In place of calculations or measurements, all entries below give a machine-learned model's estimate of what the named method would yield. Some random noise has been added.

System: the Sc interstitial neighboring H incorporated on the O sublattice in C-type yttrium sesquioxide; functional: ML-HSE06; E$_b$ (positive means attraction) for neutral pair from neutral constituents: 1.4 eV.
The table lists the ML-HSE06 pairing energy (neutral pair from neutral constituents, energy released on pairing) for a substitutional Cd impurity paired with a substitutional Ta impurity (Cd_Si–Ta_Si) in Si as 1.4 eV.
Result for the defect in Si made by adding the Ta_i defect to a vacancy decorated with three Bi on adjacent substitutional sites (remark: all defects neutral), ML-HSE06 level, interstitial trapping energy: about 1.12 eV.
We consider a single Zn atom replacing Ge located at the Ge (001)/NiGe (MnP type) boundary (remark: an idealized interface), for which the ML-r²SCAN segregation energy (dopant energy at the best interface site minus that inside the semiconductor) is -1.2 eV.
For the dopant segregation energy (positive if the dopant prefers the semiconductor interior to every interface site) of an interstitial Hf atom placed at the Li-on-Si (111) interface (remark: an idealized interface), ML-r²SCAN yields -0.7 eV.
The predicted E_b (neutral defects, positive = bound) for a complex of tungsten incorporated on the silicon sublattice and vanadium incorporated on the germanium sublattice in zinc blende SiGe (alloy with ordered site occupancy), using ML-HSE06, is 2.0 eV.
ML-HSE06 binding energy (positive if they attract) (between neutral defects) for interstitial Cl next to interstitial Na in diamond cubic Si (Fd-3m): 1.08 eV.
For the interfacial work of separation (both surfaces relaxed, impurity retained by the one that binds it more strongly) of the Co (0001)/HfO2 (001) (tetragonal zirconia type) interface with F at 0.17 monolayer coverage (remark: not checked against measurements), ML-r²SCAN yields 1.5 J m⁻².
Going by ML-HSE06, the binding energy (positive if they attract) (between neutral defects) for interstitial Mn next to interstitial O in zinc-blende SiGe (F-43m, an ordered alloy) should be 0.7 eV.
Estimated pairing energy for neutral defects (positive = bound) for F replacing O paired with Te replacing O (F_O–Te_O) in fluorite CeO2 (ML-HSE06): 0.0 eV.
For Ta3Sn (relaxed from COD 4123983) on Si (111) with the Sb-on-Si substitution at the interface (remark: an idealized interface), the ML-r²SCAN segregation energy (best interface site versus semiconductor bulk, negative values favour pile-up) is -0.65 eV.
The ML-HSE06 prediction for the defect-defect binding energy of the nearest-neighbour pair of an extra H atom on the monolayer and Te at a site normally held by Se in single-layer WSe2 (remark: all defects neutral) is 0.3 eV.
